Surrogate-model predictions

Pm-3m ScPt3(100) on I4/mmm In(101)
functional: surrogate r2SCAN+rVV10
ideal work of separation: 3.27 J m-2

LaInO3 (010) covered by Pt3Sn (111)
functional: surrogate r2SCAN+rVV10
remark: this method failed a lab check: a work of adhesion's change between two substrates
ideal work of separation: 1.95 J m-2